Surrogate-model predictions

Crystal & Functional & Remark & Work of separation [J/m²] \\
\hline
tetragonal K₂PtCl₄(001) with a tetragonal Fe₂B(001) overlayer & estimated r2SCAN+rVV10 & this method failed a lab check: work of separation & 0.2 \\
C2/m SrBi2O4(100) on F-43m AlSb(110) & estimated r2SCAN+rVV10 & - & 0.9 \\
film of AcOCl(001) on InP(100) & estimated r2SCAN+rVV10 & - & 0.7 \\
film of SrS$_2$(001) on KZnF$_3$(100) & estimated r2SCAN+rVV10 & - & 1 \\